Output of a DFT surrogate for possibly hypothetical materials (not calculations):

ML-r²SCAN+rVV10 run on amorphous Zn85P7Se8 (remark: a learned potential made the glass) finished: formation energy = -0.01 eV/atom
ML-r²SCAN+rVV10 run on amorphous Al0.83Mg0.17O0.693N0.481 (remark: a learned potential made the glass) finished: density = 3.01 g/cm³
ML-r²SCAN+rVV10 run on hexagonal Co (10-11) on ZrN (100) (remark: this method failed a lab check) finished: work of separation = 2.85 J/m²
ML-r²SCAN with HSE06 band edges run on InAlP2 (110) contacted by Zr2Si (remark: this method failed a lab check) finished: electron barrier = 0.93 eV
ML-r²SCAN+U run on triclinic Ca2MgSc6O15 (P1, #1) (remark: without LO-TO splitting) finished: highest zone-center phonon = 933 cm⁻¹
ML-r²SCAN with HSE06 band edges run on tetragonal SrMg3TiN4 (I41/a, #88), H_i center, in the growth environment that most promotes this defect (remark: further charges may be stable) finished: formation energy with Fermi level in mid gap = 0.94 eV
ML-r²SCAN+rVV10 run on monoclinic CoRhO2(OH)2 (P21/c, #14), (001)-oriented surface finished: surface energy = 1.33 J/m²
ML-RPBE run on monoclinic Zn6Pb5 (C2/c, #15), (112)-oriented surface finished: adsorption energy of O by RPBE = 0.35 eV
ML-r2SCAN run on YAsSe3 (P21/m) finished: electronic permittivity by r2SCAN = 9.1
ML-r²SCAN+rVV10 run on amorphous 76.5SiO2·23.5Al2O3 (remark: a learned potential made the glass) finished: formation energy = -3.01 eV/atom
ML-r2SCAN run on cubic PrInCo4 (F-43m, #216) finished: formation energy = 0.03 eV per atom
ML-r2SCAN run on Ti2TaP (Cmcm), (111) surface finished: surface energy = 2.38 J/m²
ML-r²SCAN+rVV10 run on monoclinic Ag4BeGe2S7 (Cc, #9) finished: shear modulus = 18.0 GPa
ML-HSE06 with spin–orbit coupling run on Ge0.90625Si0.09375/Ge0.9375Si0.0625 heterojunction grown on Ge(110) (remark: this method failed a lab check) finished: hole barrier from the first layer into the second = -0.02 eV
ML-r²SCAN with HSE06 band edges run on trigonal Ba3(SH)4S (P-3m1, #164), Ba_S center (remark: further charges may be stable) finished: transition level above valence band (0/-1) = 3.39 eV
ML-r2SCAN run on Sr3LaMn2Si18Ir20 (P-6m2) finished: bulk modulus = 198 GPa
ML-r²SCAN+rVV10 run on amorphous 56TeO2·44ZrO2 (remark: a learned potential made the glass) finished: Young's modulus = 62 GPa
ML-r2SCAN run on amorphous Ga9Ge31Se60 (remark: a learned potential made the glass) finished: static dielectric constant = 12.7
ML-DD-RSH-CAM with spin-orbit coupling run on monoclinic K5Mo4SbO16 (C2/c, #15) finished: predicted band gap = 6.34 eV
ML-r²SCAN+rVV10 run on MgF2 (100) (rutile type)/Pt3Sn (111) interface (remark: this method failed a lab check) finished: work of separation = 0.31 J/m²
ML-r2SCAN run on ZnSe (001) contacted by ZrGa2 finished: interface energy = 0.31 J/m²
ML-r²SCAN+rVV10 with HSE06 band edges run on Fm-3m Ir(111) on Pna21 ZnGeN2(010) (remark: this method failed a lab check) finished: electron barrier = 1.38 eV
ML-r²SCAN+rVV10 with HSE06 band edges run on Mg3ZnTe4 (I-42m), Sm on Mg's site, in the growth that favours it most (remark: further charges may be stable) finished: formation energy with Fermi level in mid gap = 1.22 eV
ML-r2SCAN run on amorphous Mo31W23Ni11Si35 (remark: a learned potential made the glass) finished: density = 10.30 g/cm³